Machine-learning estimates, not calculations

YAg (100) (Pm-3m)/IrO2 (101) (P42/mnm) interface; surrogate r2SCAN+rVV10; work of separation: 6.21 J/m²
YNiSb (110) (F-43m)/SiGe (110) (F-43m) interface; surrogate r2SCAN+rVV10; work of separation: 2.1 J/m²
IrGe4 (0001) (P3121)/Cr3Si (100) (Pm-3n) interface; surrogate r2SCAN+rVV10; work of separation: 3.86 J/m²
TiAlN2 (001) (P4/mmm) [rock salt (100)]/ScTe (10-11) (P63/mmc) interface; surrogate r2SCAN+rVV10; work of separation: 1.41 J/m²
P4/mmm MnIr(112) on Cmcm Nb2B3(010); surrogate r2SCAN+rVV10; work of separation: 4.21 J/m²
SiO2 (110) (I-42d)/GeAsSe (001) (Pnna) interface; surrogate r2SCAN+rVV10; work of separation: 0.14 J/m²
MoSi2 (101)–Pd (001) interface; surrogate r2SCAN+rVV10 (remark: this method has passed no lab check, and failed one on pairs that react); work of separation: 4.43 J/m²
AgBr (111) (Fm-3m)/In6S7 (101) (P21/m) interface; surrogate r2SCAN+rVV10; work of separation: 0.64 J/m²
Fd-3m LuIr2(110) on P42/nmc ZrO2(100); surrogate r2SCAN+rVV10 (remark: this method failed a lab check: work of separation); work of separation: 1.9 J/m²
Cu2CdSnTe4 (101) (I-42m)/TbPO4 (100) (I41/amd) interface; surrogate r2SCAN+rVV10; work of separation: 0.39 J/m²
Ru5Si3 (010) (Pbam)/MgAl2C2 (10-11) (P-3m1) interface; surrogate r2SCAN+rVV10 (remark: this method failed a lab check: work of separation); work of separation: 2.55 J/m²
P6/mmm LaGa2(10-12) on Pm-3m TmAu(111); surrogate r2SCAN+rVV10; work of separation: 2.29 J/m²
N-terminated Ti3AlN (001)–Ti (0001) interface; surrogate r2SCAN+rVV10 (remark: this method has passed no lab check, and failed one on pairs that react); work of separation: 3.83 J/m²
Nb3Al2C (110) (P4132)/FeNi3 (110) (Pm-3m) interface; surrogate r2SCAN+rVV10; work of separation: 3.97 J/m²
Cs2PtC2 (11-20) (P-3m1)/MgO2H2 (0001) (P-3m1) interface; surrogate r2SCAN+rVV10; work of separation: 0.4 J/m²
P63/mcm Ti5Si3(10-11) on P63/mmc MnTe(0001); surrogate r2SCAN+rVV10 (remark: this method failed a lab check: work of separation); work of separation: 1.69 J/m²